Rough figures, taken from calculations and perturbed at random.

Entry for the F–P complex (F_C–P_C) in 4H-silicon carbide: approximate DFT-HSE06 binding energy (positive if they attract) (between neutral defects) = 1.84 eV.
As for Cl on O's site next to Mg on Ga's site in β-Ga2O3 (C2/m), the binding energy (positive if they attract) (between neutral defects) with approximate DFT-HSE06 comes out at 4.16 eV.
For a system consisting of the In–H complex (In_Ga–H_i) in zinc-blende gallium arsenide, the approximate DFT-HSE06 binding energy (positive if they attract) (between neutral defects) is -0.01 eV.
We report the approximate DFT-HSE06 binding energy (positive if they attract) (between neutral defects) for Cl on Se's site next to a vacancy of Se in zinc-blende ZnSe (F-43m) (remark: the host may rearrange around Cl_Se–v_Se(0)) as 0.6 eV.
At the approximate DFT-HSE06 level, the binding energy (positive if they attract) (between neutral defects) for the B–P complex (B_C–P_Si) in 4H-silicon carbide is 3.36 eV.
Evaluating the binding energy (positive if they attract) (between neutral defects) for Al on Si's site next to N on O's site in Si2N2O (Cmc21) with approximate DFT-HSE06 gives 0.60 eV.
Within approximate DFT-HSE06, the binding energy (positive if they attract) (between neutral defects) for the Nb–Si complex (Nb_Hf–Si_Hf) in monoclinic hafnium oxide (P21/c) comes to about -0.40 eV.
Applied to the B–Y complex (B_Si–Y_Hf) in zircon-type hafnium silicate, approximate DFT-HSE06 gives the binding energy (positive if they attract) (between neutral defects) as 1.7 eV.
For reference, the approximate DFT-HSE06 binding energy (positive if they attract) (between neutral defects) for the N–H complex (N_O–H_i) in monoclinic InGaZnO4 (IGZO) (P2/m, an ordered alloy) is about 2.70 eV.
Method: approximate DFT-HSE06; property: binding energy (positive if they attract) (between neutral defects); structure: the S–vacancy complex (S_As–V_In) in CuAu-type In0.5Ga0.5As (an ordered alloy) (remark: v_In can rearrange into a lower defect); value: about 1.21 eV.
For the binding energy (positive if they attract) (between neutral defects) of Al on Zr's site next to Sc on Zr's site in monoclinic ZrO2 (P21/c) (remark: the host may rearrange around Al_Zr–Sc_Zr(0)), approximate DFT-HSE06 yields about 1.2 eV.
